Estimated by a model fitted to DFT

Crystal; Theory; Remark; Result
R-3m PdCoO2(01-12) on top of Fd-3m LaPt2(111); ML-estimated r2SCAN+rVV10; -; interface separation energy 3.08 J m-2
P21/m MoTe2(001) on P63/mmc ZrNi3(10-10); ML-estimated r2SCAN+rVV10; -; interface separation energy 1.59 J m-2
Pm-3m LaZn(110) on I41md NbP(001); ML-estimated r2SCAN+rVV10; -; interface separation energy 3.15 J m-2
R-3m Sb(0001) on top of Pnnm Pd2B(110); ML-estimated r2SCAN+rVV10; -; interface separation energy 1.23 J m-2
Fd-3m LiZn(110) on P21/c SrNb2O6(010); ML-estimated r2SCAN+rVV10; this method failed a lab check: work of separation; interface separation energy 1.24 J m-2
Fe(110) bonded to fluorite-structured CoSi2(110); ML-estimated r2SCAN+rVV10; this method has passed no lab check, and failed one on pairs that react; work of interfacial separation per unit area 4.02 J m-2
R-3m B6O(10-11) on top of Pnma SnS(100); ML-estimated r2SCAN+rVV10; -; interface separation energy 1.63 J m-2
Pm-3m HfRu(110) on top of Pm-3m TbMg(110); ML-estimated r2SCAN+rVV10; -; interface separation energy 2.93 J m-2